Neither calculated nor measured, every value below is a machine-learned model's estimate of what the named method would find. Some random noise has been added.

System: an extra Mo atom between lattice sites at the interface of SrSi on Ge (001) (remark: an idealized interface); functional: estimated DFT-r2SCAN; segregation energy (negative when the best interface site is more stable than a site inside the semiconductor): -2.3 eV.
Our estimated DFT-r2SCAN estimate of the dopant segregation energy (positive if the dopant prefers the semiconductor interior to every interface site) for a single Se atom replacing Si at the interface of a-In0.9P0.1O1.6 on Si (001) (remark: an idealized interface; a learned potential made the glass) is -1.2 eV.
Going by estimated DFT-r2SCAN, the interfacial dopant segregation energy for interstitial Ni sitting between the Gd3Si5 film and the SiGe (110) surface (remark: an idealized interface) should be -2.41 eV.
Estimated DFT-r2SCAN | YSb on Ge (001) with an extra Al atom between lattice sites at the interface (remark: an idealized interface) | interface segregation energy (lowest-energy interface site minus semiconductor bulk site) | about -2.2 eV
The estimated DFT-r2SCAN prediction for the dopant segregation energy (best interface site relative to the semiconductor interior, negative if the interface is preferred) of a single Bi atom replacing Ge at the buried interface of Ti2Ga3-covered Ge (111) (remark: an idealized interface) is -1.13 eV.
